Machine-learning estimates, not calculations

Compound & Space group & Case & Theory & Result \\
\hline
InGaZnO4 & P2/m & complex of Lu replacing an In atom and a Sc_Zn substitution, an ordered alloy & ML-predicted HSE06 & binding energy (positive if they attract) (between neutral defects) 0.08 eV \\
4H-SiC & - & Mg at a site normally held by Si and a single B atom replacing C side by side & ML-estimated HSE06 & binding energy for B_C(-1) + Mg_Si(0) → B_C–Mg_Si(-1) 1.14 eV \\
hexagonal BN & - & Y substituting for B with W substituting for B as its nearest neighbour & ML-HSE06 & binding energy (positive if they attract) (W_B(-1) + Y_B(0) → W_B–Y_B(-1)) 1.01 eV \\
monoclinic HfO2 & - & Nb on Hf's site next to Se on O's site & ML-predicted HSE06 & fixed-charge binding energy for Nb_Hf(+1) + Se_O(+6) → Nb_Hf–Se_O(+7) -1.13 eV \\
silicon & - & nearest-neighbor pair of a Si atom at an interstitial site and a Co_i interstitial & surrogate HSE06 & binding energy (positive if they attract) (Fermi level at the valence band's top) -0.28 eV \\
wurtzite ZnO & - & single Ga atom replacing O directly beside an empty Zn lattice site & estimated HSE06 & binding energy (positive if they attract) (Fermi level at the valence band's top) 5.4 eV \\
α-quartz SiO2 & - & interstitial F next to interstitial O & ML-estimated HSE06 & binding energy (positive if they attract) (F_i(-1) + O_i(-2) → F_i–O_i(-3)) -1.01 eV \\
wurtzite AlN & P63mc & Cl_N substitution paired with a vacant Al site & ML-HSE06 & energy released by the reaction Cl_N(+2) + v_Al(-3) → Cl_N–v_Al(-1) 4.62 eV \\
beta-Si3N4 & - & Li on Si's site next to a vacancy of N & ML-HSE06 & binding energy of the complex formed via Li_Si(-3) + v_N(-1) → Li_Si–v_N(-4) -0.5 eV \\
rutile GeO2 & - & Sc-on-Ge substitution directly beside an interstitial Cr atom & estimated HSE06 & binding energy (positive if they attract) (Sc_Ge(-1) + Cr_i(+1) → Sc_Ge–Cr_i(0)) 0.84 eV \\
bulk 2H-MoS2 & - & complex of Mn substituting for Mo and Se occupying one S site at nearest-neighbour separation & ML-predicted HSE06 & charge-conserving binding energy for Mn_Mo(0) + Se_S(0) → Mn_Mo–Se_S(0) 0 eV \\
CaF2 & Fm-3m & complex of Ti at a site normally held by Ca and the Ca vacancy at nearest-neighbour separation & ML-estimated HSE06 & fixed-charge binding energy for Ti_Ca(+2) + v_Ca(0) → Ti_Ca–v_Ca(+2) 0.63 eV \\
wurtzite GaN & P63mc & substitutional phosphorus on the nitrogen sublattice next to a cobalt interstitial & ML-predicted HSE06 & binding energy for P_N(0) + Co_i(+1) → P_N–Co_i(+1) 0.2 eV \\
diamond-cubic Ge & - & nearest-neighbor pair of Sn on the Ge site and substitutional Nb on the Ge sublattice & estimated HSE06 & binding energy for E_F pinned at the conduction band's bottom 0.06 eV \\
wurtzite BeO & - & H atom at an interstitial site beside As in place of one O atom & ML-estimated HSE06 & binding energy (positive if they attract) (Fermi level at mid-gap) 2.7 eV \\
cubic Y2O3 & Ia-3 & Mo_Y-Zr_Y pair & estimated HSE06 & binding energy (positive if they attract) (Mo_Y(-1) + Zr_Y(+1) → Mo_Y–Zr_Y(0)) 0.53 eV \\
ZB GaAs & - & Mo on the Ga site paired with substitutional Se on the As sublattice & ML-estimated HSE06 & neutral complex dissociation energy 0.89 eV \\
HfZrO4 & Pc & Ti on Zr's site next to W on Hf's site, an ordered alloy & estimated HSE06 & complex binding energy for total charge +2 0.29 eV \\
monoclinic ZrO2 & - & Ba on Zr's site next to Sc on Zr's site & ML-HSE06 & binding energy associated with Ba_Zr(+1) + Sc_Zr(-1) → Ba_Zr–Sc_Zr(0) 0.92 eV \\
beta-Ga2O3 & C2/m & Fe in place of one Ga atom next to Mo at a Ga site & surrogate HSE06 & binding energy of the +1 complex 0.01 eV \\
tetragonal SrTiO3 & - & single As atom replacing O paired with substitutional Al on the Ti site at nearest-neighbour distance & surrogate HSE06 & reaction energy gain for Al_Ti(-1) + As_O(+7) → Al_Ti–As_O(+6) 1.26 eV \\
θ-Al2O3 & - & single Sn atom replacing Al paired with the O vacancy at nearest-neighbour distance & ML-HSE06 & binding energy of the pair in charge state +1 1.81 eV \\
diamond & - & single Y atom replacing C and the N_i defect side by side & ML-estimated HSE06 & binding energy for Y_C(+1) + N_i(+1) → Y_C–N_i(+2) 2.75 eV \\
zinc-blende BAs & - & silicon substituting for boron beside sulfur substituting for arsenic & surrogate HSE06 & binding energy for S_As(-1) + Si_B(+1) → S_As–Si_B(0) 1.19 eV \\